The numbers that follow are not calculations or measurements: all are machine-learned estimates of what the specified method would give. Some random noise has been added.

Evaluating the binding energy (positive if they attract) (between neutral defects) for Ru on In's site next to interstitial Cl in bixbyite In2O3 (Ia-3) with ML-predicted DFT-HSE06 gives 2.0 eV.
The ML-predicted DFT-HSE06 number for the binding energy E$_{b}$ (isolated defects minus complex) for neutral pair from neutral constituents of the complex formed by a Nb atom occupying a Ge lattice site and a N atom occupying an O lattice site in rutile GeO$_{2}$ (P4$_{2}$/mnm, tetragonal) is about 2.01 eV.
Entry for a defect pair of a substitutional manganese impurity at the germanium site and a substitutional tantalum impurity at the silicon site in zincblende Si0.5Ge0.5 (an ordered alloy): ML-predicted DFT-HSE06 pair binding energy (neutral defects, energy cost of separating the pair) = 2.38 eV.
When the Bi(0001)/W-terminated W2B(001) stack with F at an areal density of 13.0 nm^-2 between the layers (remark: this method has passed no lab check, and failed one on pairs that react) is treated with ML-predicted r2SCAN+rVV10, the relaxed film-substrate work of separation is about 0.45 J/m².
Q: What is the ML-predicted r2SCAN+rVV10 impurity-modified work of separation for PtCoO2(01-12) covered first with 7.2e14 Si atoms per square centimetre and then with Rh(111) (remark: this method has passed no lab check, and failed one on pairs that react)? A: about 2.80 J/m².
Checked the ML-predicted DFT-HSE06 binding energy (positive if they attract) (between neutral defects) for Ga on Mo's site next to Te on S's site in 2H-MoS2 (P63/mmc) and got 0.4 eV.
Q: What is the ML-predicted DFT-HSE06 association energy for neutral pair from neutral constituents (positive if bound) for Sb on Zr's site next to interstitial H in monoclinic ZrO2 (P21/c)? A: about 0.9 eV.
The ML-predicted DFT-r2SCAN number for the work of separation of an overlayer of Nb(110) on BaO-terminated BaTiO3(001) with an amount of O equivalent to 1.08 ML at the buried interface (remark: not checked against measurements) is 0.7 J/m².
